Q: What does ML-r2SCAN+rVV10 and r2SCAN give for Ba2Hf3V2Sn3Se11 (Pnma, no. 62)?
A: The mean LO phonon frequency ωLO is 19.1 meV.

Q: What does ML-r²SCAN give for C14H8N2 (P2_1/c, no. 14)?
A: The mean LO phonon frequency ωLO is 46.4 meV.

Q: What does ML-r²SCAN give for Hf2GeO6 (P2_1/c, no. 14)?
A: The mean LO phonon frequency ωLO is 73.0 meV.

Task: estimate the ML-r2SCAN+rVV10 and r2SCAN result for ZnAl2Se4 (zinc aluminum selenide) (R-3m, no. 166).
Answer: mean LO phonon frequency ωLO 32.1 meV

Task: estimate the ML-r²SCAN result for NaBa3VO6 (R-3c).
Answer: mean LO phonon frequency ωLO 60.2 meV

Q: What does ML-r²SCAN give for RbHN3O2 (P2_1/c, no. 14)?
A: The mean LO phonon frequency ωLO is 25.4 meV.

Task: estimate the ML-r²SCAN result for La3YAs3P17 (P2_1, no. 4).
Answer: mean LO phonon frequency ωLO 19.1 meV

Q: What does ML-r2SCAN+rVV10 and r2SCAN give for BaIF (barium fluoride iodide) (P4/nmm, no. 129)?
A: The mean LO phonon frequency ωLO is 24.1 meV.

Q: What does ML-r²SCAN give for Li2HfF6 (lithium hexafluorohafnate) (P-31m, no. 162)?
A: The mean LO phonon frequency ωLO is 63.8 meV.

Task: estimate the ML-r2SCAN+rVV10 and r2SCAN result for Hg3MnCa2Se6 (C2/m, no. 12).
Answer: mean LO phonon frequency ωLO 19.1 meV

Q: What does ML-r2SCAN+rVV10 and r2SCAN give for LiC3O3N3H3Br (R3m, no. 160)?
A: The mean LO phonon frequency ωLO is 64.7 meV.

Q: What does ML-r2SCAN+rVV10 and r2SCAN give for Cs3Sb2Br9 (caesium antimony bromide) (P6_3/mmc, no. 194)?
A: The mean LO phonon frequency ωLO is 15.5 meV.

Task: estimate the ML-r²SCAN result for Hf3O3P2 (P-3, no. 147).
Answer: mean LO phonon frequency ωLO 59.5 meV

Task: estimate the ML-r2SCAN+rVV10 and r2SCAN result for Tl4NpS4 (C2/m, no. 12).
Answer: mean LO phonon frequency ωLO 23.3 meV

Q: What does ML-r²SCAN give for Nd2S3 (Ia-3)?
A: The mean LO phonon frequency ωLO is 37.1 meV.

Task: estimate the ML-r²SCAN result for YHfO3 (C2, no. 5).
Answer: mean LO phonon frequency ωLO 63.8 meV

Q: What does ML-r2SCAN+rVV10 and r2SCAN give for Fr3Y2F9 (R-3c, no. 167)?
A: The mean LO phonon frequency ωLO is 29.0 meV.

Task: estimate the ML-r²SCAN result for Sm(TeO3)Cl (Pnma, no. 62).
Answer: mean LO phonon frequency ωLO 39.7 meV

Task: estimate the ML-r²SCAN result for LaBiAl2O6 (Imm2, no. 44).
Answer: mean LO phonon frequency ωLO 61.1 meV

Q: What does ML-r2SCAN+rVV10 and r2SCAN give for Ga2SiTe (I-42d, no. 122)?
A: The mean LO phonon frequency ωLO is 25.1 meV.

Q: What does ML-r2SCAN+rVV10 and r2SCAN give for Gd2H2IBr3 (P3m1)?
A: The mean LO phonon frequency ωLO is 39.3 meV.

Q: What does ML-r²SCAN give for KTlS (Pnma)?
A: The mean LO phonon frequency ωLO is 24.1 meV.

Task: estimate the ML-r²SCAN result for Ag2GeMoO6 (R3).
Answer: mean LO phonon frequency ωLO 53.4 meV

Q: What does ML-r²SCAN give for Ca3Ir(CN)3 (P63/m)?
A: The mean LO phonon frequency ωLO is 42.4 meV.